Machine-learning estimates, not calculations

ML-HSE06 gives the Lu_Ga-H_i pair in zinc-blende GaSb in F-43m a binding energy (positive if they attract) (Lu_Ga(0) + H_i(+1) → Lu_Ga–H_i(+1)) of 0.25 eV.
estimated HSE06 predicts that the Be_Zn-Re_Zn complex in zinc-blende ZnS has a binding energy (positive if they attract) (Fermi level at mid-gap) of 0.14 eV.
ML-predicted HSE06 gives a complex of Mg at an Al site and an extra, interstitial Fe atom in wurtzite AlN a pair binding energy at total charge +1 of 1.54 eV.
ML-HSE06 gives a nearest-neighbor pair of the O vacancy and substitutional C on the O sublattice in hexagonal La2O3 a complex binding energy for total charge +4 of 0 eV.
ML-estimated HSE06 gives a complex of a N_O substitution and Sr substituting for Al in α-Al2O3 a binding energy associated with N_O(+1) + Sr_Al(-1) → N_O–Sr_Al(0) of 1.58 eV.
estimated HSE06 predicts that phosphorus in place of one magnesium atom next to a vacancy on the magnesium site in MgO in Fm-3m has a binding energy (positive if they attract) (P_Mg(+1) + v_Mg(-2) → P_Mg–v_Mg(-1)) of 1.36 eV.
estimated HSE06 predicts that a complex of F on the C site and an extra, interstitial C atom in 4H-SiC in P63mc has a pair binding energy for a Fermi level at the conduction band's bottom of 4.42 eV.
ML-HSE06 gives In substituting for Hf paired with a Mn interstitial in monoclinic HfO2 in P21/c a binding energy (Fermi level at mid-gap) of 0.74 eV.
ML-estimated HSE06 predicts that an Ag atom occupying a Zr site paired with a Cd_Zr substitution in monoclinic ZrO2 in P21/c has an energy gain upon Ag_Zr(-1) + Cd_Zr(-1) → Ag_Zr–Cd_Zr(-2) of 0.68 eV.
ML-HSE06 predicts that a nearest-neighbor pair of an extra, interstitial O atom and a Li interstitial in α-quartz SiO2 in P3221 has a binding energy evaluated at the valence band's top of -0.88 eV.
ML-HSE06 gives an Y atom occupying a Ga site paired with interstitial Ni in zinc-blende GaP a neutral binding energy of 0.18 eV.
estimated HSE06 predicts that the Li_Si-Ti_Si complex in sinoite (Si2N2O) has a binding energy (positive if they attract) (between neutral defects) of 0.74 eV.
surrogate HSE06 predicts that H at an interstitial site adjacent to one Se atom in place of a host N atom in beta-Si3N4 in P63/m has a fixed-charge binding energy (q = -2) of -0.17 eV.
ML-predicted HSE06 gives Si on Hf's site next to interstitial F in hafnon, HfSiO4 a binding energy with the Fermi level at the conduction band's bottom of -0.23 eV.
ML-estimated HSE06 predicts that Be on C's site next to interstitial Ni in diamond has a binding energy evaluated at the valence band's top of 3.51 eV.
ML-estimated HSE06 gives substitutional Fe on the Si site immediately neighbouring Ge occupying one Si site in diamond cubic Si a binding energy (positive if they attract) (Fermi level at mid-gap) of 0.02 eV.
ML-estimated HSE06 gives a complex of cadmium in place of one zinc atom and substitutional strontium on the gallium sublattice in crystalline InGaZnO4, with Ga and Zn ordered in rows a neutral complex dissociation energy of 0.07 eV.
ML-estimated HSE06 gives Sb substituting for Zn immediately neighbouring the H interstitial in wurtzite ZnO in P63mc an energy lowering upon pairing, Sb_Zn(+1) + H_i(+1) → Sb_Zn–H_i(+2) of -0.27 eV.
ML-estimated HSE06 predicts that a nearest-neighbor pair of a Li_Ga substitution and In in place of one Ga atom in zinc-blende GaAs has a binding energy, neutral complex from neutral partners of 0.05 eV.
surrogate HSE06 predicts that the O_N substitutional defect and Cl at a site normally held by N on neighbouring sites in wurtzite GaN in P63mc has a binding energy (positive if they attract) (Cl_N(+2) + O_N(+1) → Cl_N–O_N(+3)) of -0.82 eV.
ML-predicted HSE06 predicts that a C_N substitution next to interstitial Na in c-BN has a binding energy (positive if they attract) (C_N(0) + Na_i(+1) → C_N–Na_i(+1)) of 0.44 eV.
surrogate HSE06 predicts that the Ge_In-P_In complex in zinc-blende InP in F-43m has an energy gain upon Ge_In(+1) + P_In(+1) → Ge_In–P_In(+2) of -0.19 eV.
surrogate HSE06 predicts that the C_As-Hf_Al pair in B3 AlAs has a fixed-charge binding energy for C_As(-1) + Hf_Al(+1) → C_As–Hf_Al(0) of 0.61 eV.
ML-predicted HSE06 gives a Mo atom occupying a Ga site paired with a missing Ga atom in beta-Ga2O3 a neutral complex dissociation energy of 4.72 eV.
estimated HSE06 gives a niobium atom occupying a titanium site paired with a Cl_i interstitial in anatase TiO2 a reaction energy gain for Nb_Ti(+1) + Cl_i(+1) → Nb_Ti–Cl_i(+2) of -0.08 eV.
ML-predicted HSE06 gives the C_O-Te_O complex in bixbyite In2O3 a binding energy of the complex formed via C_O(+2) + Te_O(0) + 2 e⁻ → C_O–Te_O(0) of 0.92 eV.
ML-predicted HSE06 predicts that a scandium atom occupying a molybdenum site next to interstitial nitrogen in 2H-MoS2 has a binding energy (positive if they attract) (Sc_Mo(-1) + N_i(0) → Sc_Mo–N_i(-1)) of 1.21 eV.
ML-predicted HSE06 predicts that a single B atom replacing In as a nearest neighbour of one N atom in an interstitial position in CuAu-I ordered InGaAs2 in P-4m2 (an ordered alloy) has a binding energy (positive if they attract) (B_In(0) + N_i(+1) → B_In–N_i(+1)) of 0.74 eV.
ML-predicted HSE06 predicts that substitutional P on the O sublattice paired with interstitial Cl in alpha-quartz GeO2 has a charge-neutral pair binding energy of 2.23 eV.
ML-predicted HSE06 gives the In-on-Sr substitution next to Al substituting for Ti in tetragonal SrTiO3 a binding energy of the pair in charge state 0 of 0.02 eV.
estimated HSE06 gives Si substituting for Zn adjacent to N at an interstitial site in sphalerite ZnTe a fixed-charge binding energy (q = -1) of 0.73 eV.